Values estimated by a neural network:

crystal; theory; remark; Ec(second layer) - Ec(first layer) [eV]
KTaO3/SrSnO3 heterojunction (substrate: PbSnO3(001)); an ML model of a dielectric-dependent hybrid + spin-orbit coupling; this method failed a lab check; 0.05
NaTaxSb1−xO3 (x = 0.25)/LaxY1−xScO3 (x = 0.5) heterojunction (substrate: LaAl0.5Ga0.5O3(001)); an ML model of a dielectric-dependent hybrid + spin-orbit coupling; this method failed a lab check; 2.59
AgTa0.75Nb0.25O3/LaSc0.25Y0.75O3 on PbHfO3(001); an ML model of a dielectric-dependent hybrid + spin-orbit coupling; this method failed a lab check; 3.11
PbGeO3/NaSbO3 on BaZr0.25Ge0.75O3(001); an ML model of a dielectric-dependent hybrid + spin-orbit coupling; this method failed a lab check; 0.62
β-Al0.25In0.5Ga1.25O3/β-AlInxGa1−xO3 (x = 0.25) heterojunction (substrate: β-Al0.75In0.25GaO3(010)); an ML model of a dielectric-dependent hybrid + spin-orbit coupling; this method failed a lab check; 0.93
CaSnO3/NaNbO3 heterojunction (substrate: SrTiO3(001)); an ML model of a dielectric-dependent hybrid + spin-orbit coupling; this method failed a lab check; -1.12
BaZr0.75Hf0.25O3/Ba0.5Ca0.5Hf0.75Ge0.25O3 on Sr0.5Pb0.5HfO3(001); an ML model of a dielectric-dependent hybrid + spin-orbit coupling; this method failed a lab check; 0.77
YGaxSc1−xO3 (x = 0.25)/NaNbO3 heterojunction (substrate: K0.5Na0.5TaO3(001)); an ML model of a dielectric-dependent hybrid + spin-orbit coupling; this method failed a lab check; -3.34
β-Al0.25In0.5Ga1.25O3/β-Ga2O3 heterojunction (substrate: β-Al0.5In0.5GaO3(−201)); an ML model of a dielectric-dependent hybrid + spin-orbit coupling; this method failed a lab check; -0.13
Ba0.5Sr0.5Zr0.5Sn0.5O3/Ba0.5Pb0.5Zr0.5Hf0.5O3 heterojunction (substrate: Ba0.5Pb0.5Zr0.5Hf0.5O3(001)); an ML model of a dielectric-dependent hybrid + spin-orbit coupling; this method failed a lab check; -1.09
BaxPb1−xSnO3 (x = 0.5)/K0.5Na0.5Ta0.25Nb0.75O3 heterojunction (substrate: BaZr0.75Sn0.25O3(001)); an ML model of a dielectric-dependent hybrid + spin-orbit coupling; this method failed a lab check; 0.09
β-AlGaO3/β-(AlxGa1−x)2O3 (x = 0.375) heterojunction (substrate: β-Al0.75Ga1.25O3(−201)); an ML model of a dielectric-dependent hybrid + spin-orbit coupling; this method failed a lab check; -0.26
BaxSr1−xTiO3 (x = 0.5)/SrSnxTi1−xO3 (x = 0.25) heterojunction (substrate: La0.5Y0.5Ga0.75In0.25O3(001)); an ML model of a dielectric-dependent hybrid + spin-orbit coupling; this method failed a lab check; 0.15
SrZr0.25Hf0.75O3/LaGaO3 on KTa0.5Nb0.5O3(001); an ML model of a dielectric-dependent hybrid + spin-orbit coupling; this method failed a lab check; -0.26
SrxPb1−xTiO3 (x = 0.5)/Ba0.5Ca0.5Sn0.75Ti0.25O3 heterojunction (substrate: KTa0.5Sb0.5O3(001)); an ML model of a dielectric-dependent hybrid + spin-orbit coupling; this method failed a lab check; 0.93
SrZrO3/SrSnO3 heterojunction (substrate: KTaO3(001)); an ML model of a dielectric-dependent hybrid + spin-orbit coupling; this method failed a lab check; -1.63
LaxY1−xScO3 (x = 0.5)/LaGaO3 heterojunction (substrate: LaScO3(001)); an ML model of a dielectric-dependent hybrid + spin-orbit coupling; this method failed a lab check; -0.82
BaSnO3/NaSbO3 heterojunction (substrate: NdScO3(001)); an ML model of a dielectric-dependent hybrid + spin-orbit coupling; this method failed a lab check; -0.81
β-(AlxIn1−x)2O3 (x = 0.75)/β-AlInxGa1−xO3 (x = 0.5) heterojunction (substrate: β-Al0.5Ga1.5O3(001)); an ML model of a dielectric-dependent hybrid + spin-orbit coupling; this method failed a lab check; -0.71
NaSbO3/PbHfxTi1−xO3 (x = 0.5) heterojunction (substrate: CaTiO3(001)); an ML model of a dielectric-dependent hybrid + spin-orbit coupling; this method failed a lab check; 1.18
β-(AlxGa1−x)2O3 (x = 0.125)/β-Al0.25In0.5Ga1.25O3 heterojunction (substrate: β-Al1.25Ga0.75O3(010)); an ML model of a dielectric-dependent hybrid + spin-orbit coupling; this method failed a lab check; -0.67
β-Al1.25In0.5Ga0.25O3/β-Al0.5In0.5GaO3 on β-Ga2O3(010); an ML model of a dielectric-dependent hybrid + spin-orbit coupling; this method failed a lab check; -0.52
Ba0.5Sr0.5HfO3/Sr0.5Pb0.5HfO3 on NdScO3(001); an ML model of a dielectric-dependent hybrid + spin-orbit coupling; this method failed a lab check; -0.70
SrZrO3/LaAlO3 on SrTiO3(001); an ML model of a dielectric-dependent hybrid + spin-orbit coupling; this method failed a lab check; -0.07
LaScO3/CaSnO3 on PbHfO3(001); an ML model of a dielectric-dependent hybrid + spin-orbit coupling; this method failed a lab check; -2.47
β-AlGaO3/β-AlIn0.25Ga0.75O3 on β-In0.25Ga1.75O3(010); an ML model of a dielectric-dependent hybrid + spin-orbit coupling; this method failed a lab check; -0.41
Y0.5Bi0.5ScO3/BaTiO3 on SrTiO3(001); an ML model of a dielectric-dependent hybrid + spin-orbit coupling; this method failed a lab check; -1.81
KNbO3/Ba0.5Ca0.5Hf0.5Ti0.5O3 heterojunction (substrate: LaScO3(001)); an ML model of a dielectric-dependent hybrid + spin-orbit coupling; this method failed a lab check; 1.26
β-Ga2O3/β-(AlxIn1−x)2O3 (x = 0.75) heterojunction (substrate: β-Ga2O3(001)); an ML model of a dielectric-dependent hybrid + spin-orbit coupling; this method failed a lab check; 0.80
LaScO3/BaSnO3 heterojunction (substrate: PbSnO3(001)); an ML model of a dielectric-dependent hybrid + spin-orbit coupling; this method failed a lab check; -3.42
BaZr0.5Sn0.5O3/Sr0.5Pb0.5TiO3 on AgNbO3(001); an ML model of a dielectric-dependent hybrid + spin-orbit coupling; this method failed a lab check; -2.61
PbSnO3/KTaO3 heterojunction (substrate: GdScO3(001)); an ML model of a dielectric-dependent hybrid + spin-orbit coupling; this method failed a lab check; -0.02